ML-r2SCAN predicts that orthorhombic Sr2SbF in Cmce (evaluated at temperature T = 300 K) has a lattice thermal diffusivity of 1.26 mm²/s.
ML-r2SCAN gives Zn2SnSiP4 in I-4 (at 300 K) a lattice thermal diffusivity of 15.5 mm²/s.
ML-r2SCAN gives rhombohedral Mg2Mo3O8 in R3m (evaluated at temperature T = 300 K) a lattice thermal diffusivity of 6.3 mm²/s.
ML-r2SCAN+rVV10 gives monoclinic CdSbS2Cl in C2/m (evaluated at temperature T = 300 K) a lattice thermal diffusivity of 0.70 mm²/s.